Estimates, from a fitted model

Columns: ML-estimated electronic dielectric constant; ML-estimated formation energy [eV per atom]; ML-estimated Debye temperature [kelvins]; ML-estimated dielectric constant; ML-estimated fundamental gap [electronvolts]
cubic Cd2Si [Fm-3m, cubic], 17.3 0.03 270 22 0.53
Ca2Mg2In12O22, 3.83 -2.20 430 13 3.77
NaGaS2, 4.25 -1.18 270 9 3.55
cubic Si3Bi4S12 [I-43d, cubic], 8.4 -0.56 230 26 1.73
CuS4Te, 7.7 -0.10 220 12 1.47
SnAs2S6, 7.0 -0.25 210 16 2.08
Ge0.92Ti0.08Cl4, 2.88 -1.09 150 4.0 4.02
Cr3Br7, 4.16 -1.01 160 6.3 2.31
Dy2CdRe2S11, 8.0 -0.99 250 13 1.22
Eu2BaO4, 4.30 -3.32 330 20 3.62
KNi3Cl7, 3.23 -1.26 210 5.3 3.26
Bi0.85Sb0.15I3, 7.5 -0.36 110 10 1.77
TbTmO3, 3.89 -3.89 400 19 5.46
PrGd9Nb3AlO24, 4.50 -3.57 420 25 4.09
Lu6Mn3Co6B2O24, 4.69 -2.59 440 15 1.56
HgAs2, 15.5 0.02 170 18 0.53
Y4Al3HO11, 3.57 -3.57 610 14 6.22
Ti2Cr2Re4O21, 4.08 -2.06 330 10 2.16
CsRb2Au2F9, 2.25 -2.01 160 5.0 3.11
KAlS2, 3.63 -1.56 260 7.8 4.48
cubic Mg0.3Nb1.7O6.39Sr1.83 [Fd-3m, cubic], 4.36 -3.19 460 47 3.94
KCeBr4, 2.91 -2.19 150 6.9 3.62
CoEuZnPO2, 8.5 -1.84 330 16 0.87
TiRu7O16, 11.7 -1.37 550 23 0.59
Ti3(YO3)4, 4.90 -3.69 580 48 3.79
CsBa2CeZrF13, 2.22 -3.96 230 8 5.18
Br3F5La2O2, 3.26 -2.60 230 9 3.44
Cs2FeCl5, 3.10 -1.74 150 6.7 2.34
Tl0.6K1.4CrO4, 3.77 -1.83 250 10 2.18
PtS6Ta2, 15.9 -0.92 240 24 0.74
BeAs3, 12.6 -0.19 350 15 0.83
CaTiSi2O7, 3.29 -3.26 640 11 4.42